# Values estimated by a neural network for materials that may not exist

Mg-Pd-Zn compound Mg<sub>2</sub>PdZn (space group P2<sub>1</sub>/m, monoclinic) by ML-DFT (r2SCAN) → net magnetic moment 0.000 μB/atom